{"compound": "monoclinic VNbMgLaCa7O14", "space_group": "P21, No. 4", "system": "neutral Nb monovacancy, niobium-rich environment", "method": "ML-r²SCAN+U", "defect formation energy [eV]": 7.64}